Machine-learning estimates, not calculations

A B atom occupying a Sn site next to a vacancy on the Sn site in rutile SnO2 (P42/mnm) was studied in estimated HSE06 (remark: shallow levels aren't counted), where its 0/-1 ionization level above the VBM equals 1.46 eV.
Within ML-HSE06, Y on Si's site next to Zn on Si's site in α-quartz SiO2 (P3221) (remark: shallow levels aren't counted) is found to have an energy of the -1/-2 transition above the valence band top of 3.19 eV.
Ca in place of one Ga atom paired with a Ga vacancy in zinc-blende GaAs was studied in ML-HSE06 (remark: shallow levels aren't counted), where its transition level above valence band (-3/-4) equals 1.18 eV.
Within surrogate HSE06, a complex of Ga at a Zr site and Ti in place of one Zr atom in Hf0.5Zr0.5O2 in hafnia's polar orthorhombic form, with Hf and Zr in alternate (001) planes (remark: shallow levels aren't counted) is found to have a 0/-1 thermodynamic level (from VBM) of 0.91 eV.
B on Si's site next to interstitial F in zircon, ZrSiO4 was studied in ML-HSE06 (remark: shallow levels aren't counted), where its thermodynamic +1/0 level above the valence band equals 0.55 eV.
Within estimated HSE06, the first-neighbour pair formed by one Sn atom in place of a host Ga atom and Re substituting for Ga in InGaZnO4 (P2/m) (an ordered alloy) (remark: shallow levels aren't counted) is found to have a +4/+3 charge-state transition energy above the VBM of 1.44 eV.
The first-neighbour pair formed by Zr on the Be sublattice and the Te-on-O substitution in wurtzite BeO was studied in ML-estimated HSE06 (remark: shallow levels aren't counted), where its ε(+3/+2) − E_V equals 0.72 eV.
Within surrogate HSE06, the V_Hf defect and the O interstitial side by side in monoclinic HfO2 (P21/c) (remark: shallow levels aren't counted) is found to have an energy of the -4/-6 transition above the valence band top of 3.42 eV.
Within ML-estimated HSE06, an Ag_B substitution next to a missing N atom in zinc-blende BN (remark: shallow levels aren't counted) is found to have an energy of the 0/-1 transition above the valence band top of 2.19 eV.
Within estimated HSE06, a single P atom replacing Se directly beside As substituting for Se in bulk 2H-WSe2 (remark: shallow levels aren't counted) is found to have a ε(-1/-2) − E_V of 0.57 eV.
Bi on Si's site next to Sc on Si's site in 4H-SiC (P63mc) was studied in ML-predicted HSE06 (remark: shallow levels aren't counted), where its thermodynamic 0/-2 level above the valence band equals 2.77 eV.
An O interstitial beside a Cu_i interstitial in C (Fd-3m) was studied in estimated HSE06 (remark: shallow levels aren't counted), where its transition level for +1/-1 relative to the VBM equals 2.83 eV.
An extra N atom between lattice sites in the first coordination shell of Sn occupying one Ga site in wurtzite GaN was studied in estimated HSE06 (remark: shallow levels aren't counted), where its (+1/0) level measured from the valence band maximum equals 1.79 eV.
The I_O-Li_Al complex in alpha-Al2O3 was studied in ML-HSE06 (remark: shallow levels aren't counted), where its +4/+3 ionization level above the VBM equals 0.67 eV.
Within ML-predicted HSE06, one Mn atom in an interstitial position next to a vacant Ga site in zinc-blende GaSb (remark: shallow levels aren't counted) is found to have a 0/-1 thermodynamic level (from VBM) of 0.17 eV.
An extra, interstitial Mn atom beside a Fe_i interstitial in diamond cubic Si (Fd-3m) was studied in ML-HSE06 (remark: shallow levels aren't counted), where its E(+2/+1) − E_VBM equals 0.34 eV.
Within surrogate HSE06, the P-on-Al substitution immediately neighbouring P at a site normally held by Al in w-AlN (remark: shallow levels aren't counted) is found to have a 0/-2 level, VBM-referenced of 4.91 eV.
Within ML-predicted HSE06, In on Ga's site next to W on Ga's site in beta-Ga2O3 (C2/m) (remark: shallow levels aren't counted) is found to have a +2/+1 thermodynamic level (from VBM) of 2.38 eV.
Fe on Mg's site next to N on O's site in rock-salt MgO was studied in ML-estimated HSE06 (remark: shallow levels aren't counted), where its ε(0/-1) above the valence band maximum equals 4.35 eV.
Sn on the Zr site next to interstitial H in monoclinic ZrO2 was studied in estimated HSE06 (remark: shallow levels aren't counted), where its E(+1/-1) − E_VBM equals 3.82 eV.
Within ML-HSE06, the V_O defect with a single Fe interstitial as its nearest neighbour in rutile TiO2 (P42/mnm) (remark: shallow levels aren't counted) is found to have a location of ε(+1/0) above the valence band edge of 3.17 eV.
A N_i interstitial beside a V_Si vacancy in orthorhombic Si2N2O was studied in estimated HSE06 (remark: shallow levels aren't counted), where its ε(-2/-3) referenced to the valence band edge equals 4.5 eV.
The La_Ga-H_i complex in zinc-blende GaP was studied in estimated HSE06 (remark: shallow levels aren't counted), where its transition level above valence band (+1/-1) equals 1.37 eV.
A single Li interstitial immediately neighbouring one Cr atom in an interstitial position in zinc-blende ZnS (F-43m) was studied in estimated HSE06 (remark: shallow levels aren't counted), where its energy of the +1/0 transition above the valence band top equals 2.77 eV.
Within surrogate HSE06, a complex of Sc replacing a Ge atom and Ta at a Si site in zinc-blende SiGe (F-43m) (an ordered alloy) (remark: shallow levels aren't counted) is found to have a ε(0/-1) referenced to the valence band edge of 1.07 eV.
Within ML-estimated HSE06, a single Al atom replacing Ge next to a single Si atom replacing Ge in rutile GeO2 (P42/mnm) (remark: shallow levels aren't counted) is found to have an energy of the 0/-1 transition above the valence band top of 0.38 eV.
Within ML-estimated HSE06, Fe substituting for La and an extra Cu atom between lattice sites side by side in rhombohedral LaAlO3 (remark: shallow levels aren't counted) is found to have a thermodynamic 0/-1 level above the valence band of 4.47 eV.
Within surrogate HSE06, the Ti_Si-Na_i pair in hafnon, HfSiO4 (remark: shallow levels aren't counted) is found to have a E(+1/0) − E_VBM of 4.25 eV.
Within ML-HSE06, the N_i defect immediately neighbouring the Ga-on-In substitution in bixbyite In2O3 (remark: shallow levels aren't counted) is found to have a transition level for +3/+2 relative to the VBM of 0.59 eV.
Substitutional Be on the Ti site in the first coordination shell of Zr substituting for Sr in tetragonal SrTiO3 (I4/mcm) was studied in ML-predicted HSE06 (remark: shallow levels aren't counted), where its location of ε(+2/0) above the valence band edge equals 0.82 eV.
Within surrogate HSE06, one N atom in an interstitial position immediately neighbouring Y on the Cd sublattice in zinc-blende CdTe (F-43m) (remark: shallow levels aren't counted) is found to have a ε(+1/0) above the valence band maximum of 0.27 eV.